# ML estimates for known or invented materials

With ML-HSE06 + SOC, we obtain for an Al0.125Ga0.875As0.6875P0.3125/ZnSe1−xTex (x = 0.0625) heterostructure, coherently strained to (001)-oriented GaAs (remark: this method failed a lab check) an Ec(ZnSe0.9375Te0.0625) - Ec(Al0.125Ga0.875As0.6875P0.3125) of -0.15 eV.
With ML-HSE06 + SOC, we obtain for GaAs0.625P0.375/GaAs0.375P0.625 on GaAs(110) (remark: this method failed a lab check) an Ec(GaAs0.375P0.625) - Ec(GaAs0.625P0.375) of 0.06 eV.